Neither calculated nor measured, every value below is a machine-learned model's estimate of what the named method would find. Some random noise has been added.

Density functional theory with ML-predicted HSE06 puts the interstitial binding energy (relative to the existing neutral cluster and a distant neutral interstitial, positive if bound) for the defect in germanium made by adding one Co atom in an interstitial position to a vacancy decorated with two Te on adjacent substitutional sites at 2.5 eV.
In the ML-predicted HSE06 description of a complex of substitutional W and interstitial Ru at nearest-neighbour separation in germanium, the pair binding energy (neutral charge states, negative if unbound) is about 2.23 eV.
Modelling the V_Sn defect paired with W on the Sn sublattice at nearest-neighbour distance in litharge-type SnO with ML-predicted HSE06, one finds that the defect binding energy (pair and separate parts all uncharged, positive means bound) is 1.4 eV.
The ML-predicted HSE06 data give the binding energy (separated minus paired, all defects neutral) for Cl on the As sublattice paired with a single Sb atom replacing As at nearest-neighbour distance in zinc-blende BAs as 0.3 eV.
Within ML-predicted HSE06, the stepwise interstitial binding energy for a single Se4V defect in Ge after capturing an extra Pt atom between lattice sites (remark: all defects neutral) comes to about 1.8 eV.
Applied to a single Hf atom replacing Ge adjacent to a single Nb atom replacing Si in SiGe (F-43m), ML-predicted HSE06 gives the binding energy (separated minus paired, all defects neutral) as about 2.3 eV.
Within ML-predicted HSE06, the neutral-pair binding energy (positive when the pair is more stable than its separate neutral parts) for Ru substituting for Ge adjacent to interstitial N in Ge comes to 1.52 eV.
The ML-predicted HSE06 binding energy for the P_Si substitutional defect and one S atom in an interstitial position on neighbouring sites in SiGe (F-43m) (remark: all defects neutral) is about 0.5 eV.
The entry for the interface between Pt(001) and rutile-type IrO2(110) containing 8.0 Cl atoms per square nanometre (remark: not checked against measurements) records the ML-predicted r2SCAN relaxed work of separation as 0.3 J/m².
As for the Ni interstitial next to a single Mn atom replacing Zn in ZnSe, the defect binding energy (pair and separate parts all uncharged, positive means bound) with ML-predicted HSE06 comes out at 1.21 eV.
The predicted dopant segregation energy for the Cr interstitial at the buried interface of Zr5Si3 (Mn5Si3 type)-covered Ge(110) (remark: an idealized interface), using ML-predicted r2SCAN, is about -2.9 eV.
Within the ML-predicted HSE06 approximation, the binding energy (separated minus paired, all defects neutral) for an extra Ta atom between lattice sites immediately neighbouring Sn occupying one Ge site in quartz-type GeO2 takes the value 1.2 eV.
Density functional theory with ML-predicted r2SCAN+rVV10 puts the film-substrate work of separation (including relaxation, with the impurity remaining on the surface where it is more stable) for ζ-Fe2N-type Mo2C(111) coated with Li(110), with 7.1 atoms of B per square nanometre at the boundary (remark: this method has passed no lab check, and failed one on pairs that react) at 3.26 J/m2.
